Calculated results with some random noise added

polar orthorhombic HfO2, nearest-neighbour pair of substitutional Al on the Hf site and F substituting for O by approximate HSE06 => binding energy (Fermi level at mid-gap) 0.52 eV
wurtzite GaN, Cd occupying one Ga site immediately neighbouring a vacancy on the Ga sublattice by approximate HSE06 (remark: Cd_Ga–v_Ga(+2) can rearrange into a lower defect; the host may rearrange around Cd_Ga–v_Ga(+2); Cd_Ga–v_Ga can rearrange into a lower defect) => defect-pair binding energy for Cd_Ga(+1) + v_Ga(+1) → Cd_Ga–v_Ga(+2) 2.11 eV
zinc-blende GaAs (F-43m), Sn at a Ga site beside a Si_As substitution by approximate HSE06 => neutral binding energy 1.99 eV
C-type Y2O3, Hf on Y's site next to interstitial H by approximate HSE06 => fixed-charge binding energy (q = +2) -0.15 eV
wurtzite AlN, Si-on-Al substitution directly beside an interstitial N atom by approximate HSE06 => binding energy (positive if they attract) (Si_Al(+1) + N_i(+1) → Si_Al–N_i(+2)) -0.58 eV
alpha-Al2O3 (R-3c), first-neighbour pair formed by C occupying one O site and one C atom in place of a host Al atom by approximate HSE06 (remark: C_Al–C_O(+5) may not be converged; the host may rearrange around C_Al–C_O(+5); C_O(+4) may not be converged; a level of C_Al–C_O may be missing) => energy released by the reaction C_Al(+1) + C_O(+4) → C_Al–C_O(+5) 2.79 eV
2H-MoS2 (P63/mmc), F-on-S substitution as a nearest neighbour of the Ti_Mo substitutional defect by approximate HSE06 => binding energy (positive if they attract) (F_S(0) + Ti_Mo(-1) → F_S–Ti_Mo(-1)) 1.43 eV
HfZrO4 (Pc), H interstitial and a single Sc atom replacing Hf side by side, an ordered alloy by approximate HSE06 => pair binding energy for a Fermi level at mid-gap 0.62 eV
hexagonal La2O3 (P-3m1), nitrogen at an oxygen site paired with yttrium in place of one lanthanum atom by approximate HSE06 => E_B (neutral) 0.37 eV
rock-salt MgO, Al_Mg-Na_Mg pair by approximate HSE06 => binding energy for E_F pinned at mid-gap 0.2 eV
beta-Ga2O3 (C2/m), complex of germanium at a gallium site and a gallium vacancy by approximate HSE06 (remark: v_Ga can rearrange into a lower defect) => stabilization energy of the pair in Ge_Ga(+1) + v_Ga(-1) → Ge_Ga–v_Ga(0) 0.57 eV
silicon, complex of Ga replacing a Si atom and an extra, interstitial Fe atom by approximate HSE06 => pair binding energy at total charge 0 0.77 eV
monoclinic ZrO2, F substituting for O and the Sr_Zr substitutional defect side by side by approximate HSE06 => binding energy at E_F = mid-gap 0.88 eV
4H-SiC, V_C vacancy beside a P atom occupying a C site by approximate HSE06 => binding energy (positive if they attract) (P_C(+1) + v_C(+2) → P_C–v_C(+3)) -0.03 eV
InGaZnO4 (P2/m), Sn_Ga substitutional defect directly beside substitutional Li on the Zn site, an ordered alloy by approximate HSE06 => neutral binding energy 2.77 eV
diamond (C), B in place of one C atom paired with a H_i interstitial by approximate HSE06 => binding energy for E_F pinned at mid-gap 1.58 eV
rhombohedral LaAlO3, Ca on La's site next to Mg on Al's site by approximate HSE06 => binding energy of the complex formed via Ca_La(0) + Mg_Al(0) → Ca_La–Mg_Al(0) 1.19 eV
bulk 2H-WSe2, O on the Se site paired with a missing Se atom by approximate HSE06 => binding energy (positive if they attract) (O_Se(0) + v_Se(-1) → O_Se–v_Se(-1)) 0.18 eV
diamond-cubic Ge (Fd-3m), In at a Ge site paired with an In atom occupying a Ge site by approximate HSE06 => fixed-charge binding energy (q = 0) 0.21 eV
alpha-quartz SiO2 (P3221), Mg on Si's site next to interstitial Li by approximate HSE06 (remark: the host may rearrange around Mg_Si(0)) => binding energy (positive if they attract) (Mg_Si(0) + Li_i(+1) → Mg_Si–Li_i(+1)) 0.41 eV
tetragonal SrTiO3, 1NN complex of one Al atom in place of a host Ti atom with a single La atom replacing Sr by approximate HSE06 (remark: sensitive to the host's soft mode; the perfect host can distort, which the reference lacks) => binding energy (positive if they attract) (Fermi level at the conduction band's bottom) -0.18 eV
hexagonal GeO2, nearest-neighbor pair of a H atom at an interstitial site and a H interstitial by approximate HSE06 => neutral binding energy 3.28 eV
bixbyite In2O3, W_In substitution paired with Zn on the In site by approximate HSE06 => neutral binding energy 3.52 eV
zinc-blende ZnS, Ag_Zn-V_S pair by approximate HSE06 => equilibrium binding energy at mid-gap 1.46 eV